Estimates from a network trained on simulations for known or invented materials:

1. C6H4CdN4S2 (P21/m), nitrogen-on-carbon antisite: ML-DD-RSH-CAM (remark: further charges may be stable) (−/0) thermodynamic transition level above the valence band edge 2.92 eV
2. Ba4Hf3Sc3Ti3Os8W3 (Pmm2): ML-r²SCAN plasma energy ħω_p (r2SCAN) 2.50 eV
3. orthorhombic SiSe2(110) deposited on cubic BaSnO3(110): ML-r2SCAN+rVV10 with HSE06 band edges valence band offset (film relative to the substrate) 1.16 eV
4. BeMg7Si16O40 (P2): ML-G0W0 with spin-orbit coupling estimated VBM–CBM gap 8.57 eV